Y₃Ta₂N₅Se₂ [I4/mmm], (001) surface plane, from the bulk band edges
functional: ML-HSE06
IP: 6.10 eV

GaP₀.₃₇₅Sb₀.₆₂₅–In₀.₆₂₅Ga₀.₃₇₅As₀.₂₅P₀.₇₅ heterointerface on a (001) InP substrate
functional: ML-HSE06 with spin–orbit coupling
remark: this method failed a lab check
hole barrier from GaP₀.₃₇₅Sb₀.₆₂₅ into In₀.₆₂₅Ga₀.₃₇₅As₀.₂₅P₀.₇₅: 0.60 eV

thorium mononitride (100)/praseodymium oxytelluride (101) Schottky contact, fit 2
functional: ML-r2SCAN+rVV10 with HSE06 band edges
remark: this method failed a lab check; 4f levels left out
Schottky barrier to the conduction band: 0.27 eV

Ti6VS12 [R-3]
functional: ML-r2SCAN
elastic shear modulus: 44.2 GPa

melt-quenched amorphous Y–Sb–Te (33 at.% Y, 21 at.% Sb and 46 at.% Te)
functional: ML-r2SCAN+rVV10
remark: a learned potential made the glass
energy of formation from the elements: -0.87 eV per atom

Bi₃Se₄(0001)/lead chloride (101) Schottky contact, fit 2
functional: ML-r2SCAN+rVV10 with HSE06 band edges
remark: this method failed a lab check
Schottky barrier to the conduction band: 1.28 eV

Ag₂CdSiSe₃S [Cm], S vacancy
functional: ML-r2SCAN+rVV10 with HSE06 band edges
remark: further charges may be stable
ε(0/-1) − E_v: 1.29 eV

La₂ZnZrO₆ [Cmc2₁]
functional: ML-r2SCAN+rVV10
ΔH_f: -3.36 eV per atom

La4CePrTl6S12 [C2/c]
functional: ML-r2SCAN and r2SCAN+rVV10
high-frequency relative permittivity: 6.32

In₀.₁₂₅Al₀.₈₇₅As₀.₅₆₂₅Sb₀.₄₃₇₅–AlAs₀.₄₃₇₅Sb₀.₅₆₂₅ heterointerface on a (001) InP substrate
functional: ML-HSE06 with spin–orbit coupling
remark: this method failed a lab check
electron barrier from In₀.₁₂₅Al₀.₈₇₅As₀.₅₆₂₅Sb₀.₄₃₇₅ into AlAs₀.₄₃₇₅Sb₀.₅₆₂₅: -0.02 eV

monolayer α-In2Se3 (octahedral In down) on Cu(111)
functional: ML-r2SCAN+rVV10
unrelaxed work of adhesion: 1.25 J m⁻²

Hf4GaN3 [P63/mmc]
functional: ML-r2SCAN
remark: without LO-TO splitting
highest Γ-point phonon frequency: 553 cm-1

Ca2LaAgTe4 [P2/m]
functional: ML-r2SCAN
high-frequency relative permittivity: 7.74

NaO2 [Pnnm], (100) surface
functional: ML-r2SCAN
IP: 4.41 eV

CsNaAl₂Br₈ [R3̄]
functional: ML-r2SCAN+rVV10
electron band mass: 0.38 mₑ

Cs4Li3MgAsTe3 [C2/m]
functional: ML-HSE06+D3
ΔH_f: -1.10 eV per atom

PrY₃Zn₂ [P4/mmm], (001) surface plane
functional: ML-PBEsol
surface formation energy: 1.01 J m⁻²

melt-quenched amorphous indium tungsten oxide (In₀.₅₁W₀.₄₉O₂.₂₃₅)
functional: ML-r2SCAN+rVV10
remark: a learned potential made the glass
energy of formation from the elements: -2.08 eV per atom

HfAl4C4 [P-6m2], (10-10) surface
functional: an ML model of the study of adsorption in HSE06+D4 (starting from r2SCAN's structures)
HSE06+D4 adsorption energy of hydrogen: -1.28 eV

W, Ag at infinite dilution
functional: ML-r2SCAN
dissolution energy from the elemental solute: 2.68 eV

K2SrUTe4 [P2/m]
functional: ML-HSE06
estimated band-gap energy: 1.71 eV

Rh(001) on MgF2(100) (rutile structure)
functional: ML-r2SCAN+rVV10 with HSE06 band edges
Schottky barrier to the conduction band: 3.22 eV

LaAgZn3 [Cmcm]
functional: ML-r2SCAN
bare plasma frequency ω_pl: 4.11 eV

1L germanium monosulfide on an aluminum(110) electrode
functional: ML-r2SCAN+rVV10 with HSE06 band edges
remark: this method failed a lab check
Schottky barrier to the conduction band: 0.88 eV